According to ML-r²SCAN, SnSbO2Cl [Cmcm, #63] (for T = 300 K) has an isotopically pure lattice thermal conductivity of 2.74 W/(m·K).
According to ML-r²SCAN+rVV10, Pnnm OsAs2(010) on P3221 SiO2(10-10) (remark: this method failed a lab check) has a work of interfacial separation of 1.74 J/m^2.
At the ML-r²SCAN level, the (110) surface of Ca3MgSi2Zr2O12 [P4_2/n, #86] shows a surface energy γ of 1.37 J/m^2.
At the ML-r²SCAN level, Fe4RuSi5 [P4/mmm] shows a Drude plasma energy ħΩ_p of 3.94 eV.
According to ML-r²SCAN, Mn2Fe3Rh3 [P-4m2] has an E_form of -0.25 eV per atom.
According to ML-BEEF-vdW, on RPBE's structures, the (10-11) surface of Ba2ScSn3SeS3 [P-3m1] has a H adsorption energy (BEEF-vdW) of 0.09 eV.
At the ML-r²SCAN+rVV10 level, a film of In(101) on Bi2S3(100), coincidence cell 2 (remark: this method failed a lab check) shows a work of interfacial separation of 0.42 J/m^2.
At the ML-r²SCAN level, CrSn4Ge4PtAu16 [P4/mmm, #123] shows an E_form of 0.00 eV per atom.
At the ML-r²SCAN+rVV10 level, the (31-1) surface of Li2ZnSnS4 [C2/m, #12] shows an ionization potential of 6.14 eV.
At the ML-r²SCAN+rVV10 level, Te3Mo5W2Se7S4 [P2/m, #10] shows an elastic shear modulus of 33.4 GPa.
At the ML-r²SCAN level, Ag5Ge3 [C2/c, #15] shows an estimated band-gap energy of 0.00 eV.
According to ML-r²SCAN+rVV10, non-crystalline hafnium yttrium germanium oxide (Y/(Hf+Y+Ge) = 0.36, Ge/(Hf+Y+Ge) = 0.09) (remark: a learned potential made the glass) has a modulus of elasticity of 130 GPa.